# Properties predicted by machine learning (not simulated directly)

Calculations on BiPtS<sub>3</sub> (P2<sub>1</sub>/m, #11) with ML-r2SCAN+rVV10 yield a predicted band gap of 0.0 eV.
With ML-DFT (r2SCAN), we obtain for SrYCu2O5 (P4/mmm) a predicted band gap of 0.0 eV.
With ML-DFT (r2SCAN), we obtain for Sr<sub>2</sub>Y<sub>5</sub>BiTe<sub>11</sub> (R3m, #160) a predicted band gap of 1.5 eV.
With ML-r2SCAN+rVV10, we obtain for V3Te4WI2O3 (P3m1) a predicted band gap of 0.0 eV.
With ML-DFT (r2SCAN), we obtain for KSbO3-type KBiO<sub>3</sub> a predicted band gap of 1.3 eV.
With ML-DFT (r2SCAN), we obtain for YIn<sub>3</sub>Ga<sub>3</sub>Co<sub>4</sub> (Cm, #8) a predicted band gap of 0.0 eV.
With ML-r2SCANh, we obtain for Ga<sub>2</sub>Ni<sub>2</sub>H<sub>5</sub> (Imma, #74) a predicted band gap of 0.0 eV.
With ML-DFT (r2SCAN), we obtain for Hf<sub>2</sub>TaBi (P4/nmm, #129) a predicted band gap of 0.0 eV.
Calculations on BaGa<sub>2</sub>Se<sub>4</sub> (I422, #97) with ML-r2SCAN+rVV10 yield a predicted band gap of 2.3 eV.
Calculations on CaSn<sub>2</sub>O<sub>5</sub> (Cmmm, #65) with ML-r2SCAN+U yield a predicted band gap of 2.1 eV.
With ML-DFT (r2SCAN), we obtain for MgH<sub>2</sub>Se<sub>2</sub>O<sub>8</sub> (P2<sub>1</sub>/c, #14) a predicted band gap of 4.4 eV.
Calculations on SrAu<sub>3</sub>Co<sub>2</sub>Ti<sub>2</sub>O<sub>12</sub> (C222, #21) with ML-r2SCAN+U yield a predicted band gap of 0.2 eV.
With ML-r2SCAN+rVV10, we obtain for Ba<sub>3</sub>Na<sub>4</sub>Ca<sub>9</sub>P<sub>2</sub>Se<sub>18</sub> (P-1, #2) a predicted band gap of 1.3 eV.
With ML-r2SCAN+rVV10, we obtain for Sr6Sb2ON (Fm-3m) a predicted band gap of 0.0 eV.
With ML-r2SCAN+rVV10, we obtain for CaPdBi2 (Cmcm) a predicted band gap of 0.0 eV.
Calculations on Tl5In3Te8 (I4cm) with ML-r2SCAN+rVV10 yield a predicted band gap of 0.4 eV.